Surrogate-model predictions

Crystal; Functional; Remark; Work of separation [J/m²]
TiSi(110) (Pnma)/TbHg(100) (Pm3̄m); surrogate r2SCAN+rVV10; -; 2.85
Cmcm Hf3AlN(010) on P4/mmm CuAu(001); surrogate r2SCAN+rVV10; -; 4.45
TiAl(001) (P4/mmm)/SrPd₂(110) (Fd3̄m); surrogate r2SCAN+rVV10; -; 3.46
HfC(100) (Fm3̄m)/BaGeF₆(101̄0) (R3̄m); surrogate r2SCAN+rVV10; this method failed a lab check: work of separation; 0.87